Machine-learning estimates, not calculations

Compound & Method & Work of separation [J/m2] \\
\hline
film of tetragonal WSi$_2$ (101) on orthorhombic BaPd (010) & estimated r2SCAN+rVV10 & 1.91 \\